Values estimated by a neural network for possibly hypothetical materials (not calculations).

When Pt4Li3As (R-3m, rhombohedral) is calculated with ML-r2SCAN meta-GGA, the resistivity at 300 K is 20.3 μΩ cm.

When amorphous Sb65Ge11Te24 is calculated with ML-r2SCAN with HSE06's shift (remark: a learned potential made the glass; this method failed a lab check), the estimated Tauc gap is 0.27 eV.